Estimated by a model fitted to DFT

| compound | space group | case | theory | fixed-charge binding energy for I_O(-1) + Sr_Hf(-2) → I_O–Sr_Hf(-3) [eV] |
|---|---|---|---|---|
| HfO2 | Pca21 | I on O's site next to Sr on Hf's site | surrogate HSE06 | 0.53 |